Machine-learning estimates, not calculations

{"formula": "w-AlN", "case": "nearest-neighbor pair of Sn on the Al site and substitutional Si on the Al sublattice", "xc": "ML-predicted HSE06", "remark": "shallow levels aren't counted", "location of ε(0/-2) above the valence band edge [eV]": 5.42}
{"formula": "zinc-blende SiGe", "case": "F_i-O_i pair, an ordered alloy", "xc": "surrogate HSE06", "reaction energy gain for F_i(+1) + O_i(0) → F_i–O_i(+1) [eV]": 0.53}
{"formula": "Cu2O", "sg": "Pn-3m", "case": "first-neighbour pair formed by Ba at a site normally held by Cu and the P-on-Cu substitution", "xc": "ML-estimated HSE06", "binding energy (positive if they attract) (Ba_Cu(+1) + P_Cu(+1) → Ba_Cu–P_Cu(+2)) [eV]": -0.1}
{"formula": "hexagonal GaN", "case": "Hf on the Ga sublattice adjacent to a single C interstitial", "xc": "estimated HSE06", "fixed-charge binding energy (q = +3) [eV]": -0.84}
{"formula": "HfZrO4", "sg": "Pc", "case": "Ga on the Hf sublattice adjacent to one Be atom in place of a host Zr atom, an ordered alloy", "xc": "surrogate HSE06", "energy lowering upon pairing, Be_Zr(-2) + Ga_Hf(-3) → Be_Zr–Ga_Hf(-5) [eV]": -0.3}
{"formula": "molybdenite (MoS2)", "sg": "P63/mmc", "case": "substitutional Se on the S site with O substituting for S as its nearest neighbour", "xc": "ML-predicted HSE06", "pair binding energy for a Fermi level at the conduction band's bottom [eV]": 0.01}
{"formula": "zinc-blende AlAs", "sg": "F-43m", "case": "Li on the Al site paired with substitutional Mg on the Al sublattice", "xc": "ML-HSE06", "pair binding energy (Li_Al(0) + Mg_Al(-1) → Li_Al–Mg_Al(-1)) [eV]": 0.12}
{"formula": "α-quartz GeO2", "case": "Br substituting for O paired with substitutional Sn on the Ge site at nearest-neighbour distance", "xc": "surrogate HSE06", "equilibrium binding energy at mid-gap [eV]": 0.01}
{"formula": "2H-WSe2", "case": "1NN complex of the Te_Se substitutional defect with a single P atom replacing Se", "xc": "estimated HSE06", "fixed-charge binding energy for P_Se(-1) + Te_Se(0) → P_Se–Te_Se(-1) [eV]": 0.03}
{"formula": "HfSiO4", "sg": "I41/amd", "case": "extra, interstitial Co atom beside an As atom occupying a Hf site", "xc": "ML-predicted HSE06", "remark": "shallow levels aren't counted", "-2/-3 level relative to the VBM [eV]": 6.49}
{"formula": "zinc-blende GaP", "case": "O on P's site next to Y on Ga's site", "xc": "ML-estimated HSE06", "fixed-charge binding energy (q = 0) [eV]": 1.03}
{"formula": "orthorhombic Si2N2O", "case": "single C interstitial as a nearest neighbour of Hf substituting for Si", "xc": "ML-estimated HSE06", "remark": "shallow levels aren't counted", "ε(+1/0) referenced to the valence band edge [eV]": 2.27}